# Predictions of a model fitted to DFT for real and hypothetical materials (not calculations)

ML-r²SCAN run on Cu2GaY3 (P4/mmm) finished: predicted band gap = 0.0 eV
ML-r²SCAN run on Sb2ThY(22-1) slab (C2/c) finished: work function Φ = 3.5 eV